Machine-learning estimates, not calculations

Q: What does ML-estimated r2SCAN+rVV10 give for Pmmn Cu3Al(100) on P42/mnm ZnSb2O6(101) (remark: this method failed a lab check: work of separation)?
A: The work of separation is 1.9 J/m².

Task: estimate the ML-estimated r2SCAN+rVV10 result for P63/mmc V2GaC(10-10) on I4/mmm Pt2Si(112).
Answer: work of separation 2.1 J/m²